Estimates, from a fitted model

# ML-estimated highest phonon frequency [cm⁻¹]; ML-estimated enthalpy of formation [eV/atom]; ML-estimated thermal conductivity [W m⁻¹ K⁻¹]
CsAg(CN)2 = 2221, 0.04, 1.1
CaIr0.4Rh0.6O3 = 674, -1.98, 3.1
Cr1 F4 K1 O1 = 928, -2.53, 1.1
Mg2S1.89P0.11O7 = 1236, -2.25, 3.6
Cr1 S8 Zn8 = 360, -0.99, 5.5
Ba3 Nb2 S9 Zn1 = 441, -1.65, 0.63
Nd2CoWO6 = 690, -2.81, 2.5
Rb0.99Cs0.01Cl2N3 = 1459, -0.57, 0.9
O11 Pb1 S2 Sm2 Tl2 = 1085, -2.14, 1.0
Co1 K2 Mo2 O8 = 936, -2.03, 1.9
Pb2ZrF8 = 554, -3.08, 0.76
Sr2CaCrO6 = 815, -2.76, 2.8
B4 Er2 O9 = 1289, -3.21, 6.7
Bi3 Br3 Cs1 F4 = 339, -1.73, 0.53
Ba2 Eu1 P2 = 205, -1.31, 1.3
CO0.06S1.94 (P4_12_12) = 1623, 0.15, 3.5
C16H8I2N2S2 = 3254, 0.12, 2.2
As1 Ca1 Cs1 O4 = 880, -2.40, 1.9
NbSb (I41md) = 234, -0.39, 9
Au1 C1 Li1 = 1443, 0.05, 10
Sr2ZnSe3 = 219, -1.79, 1.3
Na3 O4 V1 = 860, -2.31, 2.6
Ag4 As2 Ge4 O15 = 946, -1.38, 1.6
Ga2 Ni1 Se4 = 309, -0.66, 3.7
Br6 Rb2 Se1 = 223, -1.03, 0.56
I3 Ta1 = 223, -0.54, 1.2
ordered Sn0.5Ge0.5Te2 = 223, -0.18, 0.9
La3Mg2Zn4O3F15 = 667, -3.45, 1.7
K2CoC2 = 1707, 0.04, 3.2
K3 O4 P1 (Pmn2_1) = 1038, -2.52, 1.6
Ba4 Hf1 Mo2 O12 = 885, -2.99, 1.4
Cr3 Cs2 O3 = 574, -1.56, 2.6